Within ML-hybrid DFT (HSE06), ordered InSe₀.₅S₀.₅(10-11) [#156] (from the bulk band edges) is found to have an ionization energy of 5.5 eV. CaTi₃In₄AgPt₃(0001) [#160] was studied in ML-RPBE, where its RPBE ΔE_ads(*H) equals -0.3 eV.